However they are worded, all statements below give machine-learned estimates of the named method's results, not calculations or measurements. Some random noise has been added.

The predicted binding energy (neutral pair from neutral constituents, positive = bound) for a defect pair of a Co interstitial and a Ti interstitial (Co_i–Ti_i) in ceria (CeO2), using ML-HSE, is about 1.05 eV.
Our ML-HSE estimate of the binding energy of the complex for neutral defects (positive = bound) for Te on O's site next to interstitial Au in α-quartz SiO2 (P3221) is 0.24 eV.
If ML-HSE is used for the (Va_{Mo}–Cu_{Mo}) defect complex in 2H-MoS2, the resulting binding energy (positive if they attract) (between neutral defects) is 1.40 eV.
If you need the pairing energy (isolated defects minus complex) for neutral defects for H on O's site next to interstitial Zr in HfO2 (Pca21), ML-HSE gives 1.86 eV.
The ML-HSE result for the binding energy (> 0 is attractive) for neutral defects of a defect pair of Ti in an interstitial position and a substitutional Co impurity at the Sc site in cubic Sc2O3 (#206) is 3.4 eV.
Checked the ML-HSE pairing energy (isolated defects minus complex) for neutral pair from neutral constituents for the chlorine–scandium complex ($\mathrm{Cl_{O}}$–$\mathrm{Sc_{i}}$) in hexagonal La$_{2}$O$_{3}$ (P-3m1) and got 0.1 eV.
Within ML-HSE, the binding energy (positive if they attract) (between neutral defects) for a palladium–molybdenum defect pair (Pdᵢ–Mo_Hf) in m-HfO₂ comes to 4.07 eV.
